Estimates from a network trained on simulations for materials that may not exist (not first-principles results)

compound  space group  theory  result
Zr4AgSi4  C2/m  ML-r2SCAN meta-GGA  r2SCAN plasma frequency 2.92 eV
LaOs2Sc2  I4/mmm  ML-r2SCAN meta-GGA  bare plasma frequency ωpl 3.63 eV
Pd6CoAu  C2/m  ML-r2SCAN meta-GGA  bare plasma frequency ωpl 4.82 eV
AgIn5Sn  C2/c  ML-r2SCAN meta-GGA  bare plasma frequency ωpl 6.08 eV